Values estimated by a neural network for materials that may not exist (not simulated directly):

According to ML-r2SCAN+rVV10 with HSE06 band edges, monolayer GaSe on TiN(100) (remark: this method failed a lab check) has an E_c − E_F at the interface of 0.26 eV. At the ML-r2SCAN with hybrid band edges level, a-Zn0.6Tm0.4O0.73N0.31 on a Si3Ge substrate (remark: a learned potential made the glass; this method failed a lab check; 4f levels left out) shows an electron barrier height of 0.33 eV. According to ML-r2SCAN with HSE06 band edges, substitutional fluorine on the oxygen site (FO) in triclinic Au3ScO6 [P-1, No. 2] (remark: further charges may be stable) has an E(+/0) - E_VBM of 1.38 eV. At the ML-r2SCAN+rVV10 level, Ag(001) on MoSi-ended Mo3Si(001) (A15 structure) (remark: this method failed a lab check) shows a work of separation of 2.49 J/m2.